* amorphous Ge13Te75S12: ML-r2SCAN+rVV10 (remark: a learned potential made the glass) density (d) 5.22 g/cc